| Compound | Symmetry | Theory | Imaginary dielectric function ε2 (interband only) at 0.75 eV |
|---|---|---|---|
| SrMgIrHf2 | I-4m2 | ML-r2SCAN | 36.4 |
| La5RhTe4 | R-3m | ML-r2SCAN | 20.7 |
| MoRhIr4 | Cmmm | ML-r2SCAN | 111 |
| Ba2Cu3Sn | P-6 | ML-r2SCAN | 26.4 |
| Mn8Co2Cu7Pb6 | P-3m1 | ML-r2SCAN | 39.7 |
| ScCoSi | P4/nmm | ML-r2SCAN | 36.7 |
| Y4Cu12SiGe3 | I4mm | ML-r2SCAN | 54 |
| Y3Ir2Au3 | P-62m | ML-r2SCAN | 53 |
| YRh2In | P4/mmm | ML-r2SCAN | 40.0 |
| RhPtCuTi | F-43m | ML-r2SCAN | 56 |
| VSb5Pb2Au2 | C2/m | ML-r2SCAN+rVV10 | 54 |
| PrCd2In3Si2Ni | P42/mmc | ML-r2SCAN | 39.0 |
| Ba2CoIr | R3m | ML-r2SCAN | 20.6 |
| Hf6Ta3VGa4Co2 | Pmn21 | ML-r2SCAN | 43.5 |
| SrBi16SbPd6Au2 | P2_1/m | ML-r2SCAN+rVV10 | 63 |
| Y4NiAs3 | Pmm2 | ML-r2SCAN | 18.9 |
| La3RhZn | Pmmn | ML-r2SCAN | 54 |
| Pt9Sn2Si | P-42_1m | ML-r2SCAN | 18.7 |
| Rh2PtIn | Pmma | ML-r2SCAN | 73 |
| Sr2MgAg | P4/mmm | ML-r2SCAN | 20.2 |
| TiTa5Mn6 | Cmmm | ML-r2SCAN | 7.5 |
| Mg2Zr2Ir3 | R-3m | ML-r2SCAN | 34.2 |
| MgWMn2 | P4/mmm | ML-r2SCAN | 24.9 |
| Hf4Ni2RuAg | R-3m | ML-r2SCAN | 53 |
| IrPt3 | R-3m | ML-r2SCAN | 109 |
| Ag3C13 | Amm2 | ML-r2SCAN | 10.0 |
| V2NiPd6 | Fmmm | ML-r2SCAN | 71 |
| Ta3VMn2 | P4/mmm | ML-r2SCAN | 31.9 |
| MoMgGa | I4mm | ML-r2SCAN | 15.0 |
| Ba2PdIn4Ga3 | P-4m2 | ML-r2SCAN | 38.6 |
| Ca2Zn7Mg | P-4m2 | ML-r2SCAN | 32.5 |
| Ba6Rh2Sn | C2/m | ML-r2SCAN | 21.0 |